Rough figures, taken from calculations and perturbed at random

At the approximate HSE06 level, the B_C-Si_C complex in 4H-SiC shows a binding energy with the Fermi level at the valence band's top of 1.3 eV. At the approximate HSE06 level, P on In's site next to Si on In's site in cubic InP (space group F-43m) shows a binding energy of the complex formed via P_In(+1) + Si_In(+1) → P_In–Si_In(+2) of -0.14 eV. At the approximate HSE06 level, the In_Hf-Sc_Hf complex in monoclinic HfO2 (space group P21/c) shows a reaction energy gain for In_Hf(0) + Sc_Hf(0) → In_Hf–Sc_Hf(0) of 0.67 eV. At the approximate HSE06 level, Ca on Ga's site next to Ti on Ga's site in β-Ga2O3 shows a binding energy, neutral complex from neutral partners of 3.5 eV. According to approximate HSE06, the As_Ge-Sb_Ge pair in germanium has a fixed-charge binding energy for As_Ge(+1) + Sb_Ge(+1) + 2 e⁻ → As_Ge–Sb_Ge(0) of 0.21 eV. At the approximate HSE06 level, interstitial H with the C vacancy as its nearest neighbour in C (space group Fd-3m) shows a binding energy (positive if they attract) (v_C(0) + H_i(+1) → v_C–H_i(+1)) of 4.95 eV. According to approximate HSE06, Sn on the Ga site paired with a W atom occupying an In site in InGaZnO4 (space group P2/m) (an ordered alloy) (remark: Sn_Ga–W_In(+4) can rearrange into a lower defect; Sn_Ga–W_In(+4) may not be converged; W_In(+3) may not be converged) has a stabilization energy of the pair in Sn_Ga(+1) + W_In(+3) → Sn_Ga–W_In(+4) of -0.48 eV. At the approximate HSE06 level, the Zn-on-Ga substitution adjacent to Zn occupying one Ga site in zinc-blende GaP (space group F-43m) shows an association energy for Zn_Ga(-1) + Zn_Ga(-1) → Zn_Ga–Zn_Ga(-2) of -0.02 eV.